Surrogate-model predictions

wurtzite AlN, In on Al's site next to Zn on Al's site; estimated HSE06; neutral-state association energy 0.03 eV
θ-Al2O3, nearest-neighbor pair of an extra, interstitial O atom and Be substituting for Al; ML-predicted HSE06; pair binding energy for a Fermi level at mid-gap 0.56 eV
monoclinic HfO2, Al on Hf's site next to Sr on Hf's site; ML-HSE06; energy lowering upon pairing, Al_Hf(-1) + Sr_Hf(0) → Al_Hf–Sr_Hf(-1) 1.77 eV
beta-Si3N4 (P63/m), nearest-neighbour configuration of a single Ga atom replacing Si and Si substituting for N; ML-predicted HSE06; complex binding energy for total charge 0 0.82 eV
4H-SiC (P63mc), nearest-neighbour configuration of Cd on the Si sublattice and an interstitial C atom; ML-estimated HSE06 (remark: shallow levels aren't counted); transition level above valence band (+1/0) 0.71 eV
ZrSiO4 (I41/amd), Nb on Si's site next to Sn on Zr's site; ML-predicted HSE06; energy gain upon Nb_Si(0) + Sn_Zr(-1) → Nb_Si–Sn_Zr(-1) 0.99 eV
α-quartz SiO2, C on the O sublattice immediately neighbouring Si on the O sublattice; estimated HSE06; binding energy of the neutral pair 3.85 eV
wurtzite BeO, Nb on Be's site next to Se on O's site; ML-estimated HSE06; binding energy, neutral complex from neutral partners 1.15 eV
bixbyite Y2O3, Cd on the Y site beside Ba substituting for Y; ML-estimated HSE06; binding energy at E_F = the conduction band's bottom -0.32 eV
zinc-blende AlAs, Mn_i interstitial beside the As vacancy; surrogate HSE06 (remark: shallow levels aren't counted); transition level above valence band (0/-1) 1.78 eV
zinc-blende GaAs (F-43m), Fe on Ga's site next to Mg on Ga's site; estimated HSE06; pair binding energy at total charge -1 0.05 eV
h-BN (P63/mmc), Cr_i interstitial paired with an extra, interstitial Fe atom; ML-predicted HSE06; binding energy (attraction positive) for Cr_i(+1) + Fe_i(+1) → Cr_i–Fe_i(+2) -0.29 eV
zincite (ZnO), Ni on Zn's site next to Ta on Zn's site; ML-HSE06 (remark: shallow levels aren't counted); ε(+3/+2) measured down from the conduction band edge 0.84 eV
silicon, diffusing Sn interstitials in charge state +1; ML-r2SCAN; activation energy for migration 1.07 eV
α-quartz GeO2, Mo_Ge substitution next to substitutional Mo on the Ge sublattice; ML-HSE06 (remark: shallow levels aren't counted); thermodynamic +1/0 level above the valence band 3.26 eV
cubic In2O3, La_In-Sn_In pair; ML-estimated HSE06; binding energy evaluated at the host's own trapped hole's level -0.14 eV
litharge-type SnO, Cr interstitial, q = +1; ML-predicted HSE06; migration barrier 0.6 eV
monoclinic ZrO2, Ba_Zr-N_i pair; ML-HSE06; binding energy (positive if they attract) (Ba_Zr(-2) + N_i(+1) → Ba_Zr–N_i(-1)) 1.24 eV
diamond, nearest-neighbour pair of S substituting for C and the Cr interstitial; ML-estimated HSE06; binding energy associated with S_C(+1) + Cr_i(+1) → S_C–Cr_i(+2) 0.49 eV
MgO, Sr(Mg) diffusing via V(Mg) carrying total charge -2, rock-salt; surrogate r2SCAN; kinetic barrier to long-range diffusion 2.43 eV
germanium, interstitial F next to interstitial Ni; ML-predicted HSE06; reaction energy gain for F_i(-1) + Ni_i(0) → F_i–Ni_i(-1) 0.23 eV
HfZrO4 (Pc), first-neighbour pair formed by substitutional Se on the O site and the Ca-on-Zr substitution, an ordered alloy; surrogate HSE06; charge-neutral pair binding energy 2.54 eV
Si2N2O (Cmc21), Ti replacing a Si atom paired with a Cl_i interstitial; ML-HSE06; binding energy for Ti_Si(-2) + Cl_i(-1) → Ti_Si–Cl_i(-3) -0.07 eV
GaSb (F-43m), B atom at an interstitial site carrying total charge -1, zinc-blende; ML-estimated HSE06; migration barrier 0.81 eV